Q: What does ML-r2SCAN give for LuGaTeO6 (0001) (P312) (from the bulk band edges)?
A: The ionization potential is 6.6 eV.

Task: estimate the ML-HSE06 + spin-orbit coupling result for a SiGe (Ge fraction 0.71875)/Ge heterostructure grown on Si0.8125Ge0.1875(001) (remark: this method failed a lab check).
Answer: electron barrier from the first layer into the second 0.1 eV

Q: What does ML-r2SCAN+rVV10 with HSE06 band edges give for monolayer ZrS2 on NbC(100) (remark: this method failed a lab check)?
A: The electron barrier is 0.3 eV.

Q: What does ML-r2SCAN give for amorphous lanthanum hafnium tellurium zirconium oxide (La0.58Hf0.32Te0.06Zr0.04O1.71) (remark: a learned potential made the glass)?
A: The static dielectric constant is 23.

Q: What does an ML model of a dielectric-dependent hybrid + spin-orbit coupling give for a KNbO3/AgTaO3 heterostructure grown on SrZr0.25Ti0.75O3(001) (remark: this method failed a lab check)?
A: The hole barrier from the first layer into the second is -0.5 eV.

Q: What does ML-r2SCAN+rVV10 give for the fluorite-structured BaF2(111)/Bi(0001) interface (remark: this method failed a lab check)?
A: The work of separation is 0.2 J/m².

Q: What does an ML model of the study of a defect (r2SCAN, against HSE06's band edges) give for Pd at the Si position (Pd_Si) in ordered BeSn0.5Si0.5As2 (I-4) (remark: further charges may be stable)?
A: The defect's formation energy in mid-gap, under the growth that favours it is 1.8 eV.

Q: What does ML-r2SCAN give for a Ta2Co contact to BeTe(110)?
A: The interface energy is 1.2 J/m².